formula & symmetry & system & theory & result \\
\hline
Ni3MoO6 & R3, no. 146 & - & ML-r2SCAN & ΔE(VB1–VB2) 0.013 eV \\
Sc4Au2CN & P-3m1, no. 164 & - & ML-r2SCAN & reflectivity for light of wavelength 550 nm 46.4 % \\
Sr3PdSn3 & C2/m & - & ML-r2SCAN & T_lum (film thickness 10 nm) 29.4 % \\
Lu4Si2O7S3 & I41/amd & - & ML-r²SCAN shifted to the HSE06 gap & 589 nm birefringence 0.0097 \\
In4Sb3P & P-43m, no. 215 & - & ML-r²SCAN+rVV10 & F_vib(100 K) 17.5 meV/atom \\
Sc2CuSi6Mo2Pt & P-6, no. 174 & - & ML-r2SCAN & atomic volume 15.2 Å^3/atom \\
Sr3As2S6 & R3c, no. 161 & - & ML-r²SCAN shifted to the HSE06 gap & photon energy hν at the 10 per micron onset of direct absorption 3.49 eV \\
ScRhIrIn & F-43m & - & ML-r2SCAN & dip reflectivity R_dip 36.4 % \\
Zr10Sn9As2P2Au & Cmmm, no. 65 & neutral vacant Zr site (Va_Zr), zirconium-rich environment & ML-r2SCAN & formation energy without structural relaxation 2.75 eV \\
Ba2Pt4ZnAl3 & P-4m2, no. 115 & - & ML-r2SCAN & wavelength of the dip in reflectivity 428 nm \\
P42/mnm RuO2(110) on a P-3m1 Ta2C(0001) substrate, lattice match 3 & - & - & ML-r²SCAN+rVV10 & ΔΦ (RuO2 relative to Ta2C) 0.52 eV \\
TiIrPdFe & I-4m2, no. 119 & - & ML-r2SCAN & Poisson ratio 0.330 \\